monoclinic BaV₆S₈ (No. 6) / ML-r2SCAN / Fermi-level density of states 0.23 per eV per atom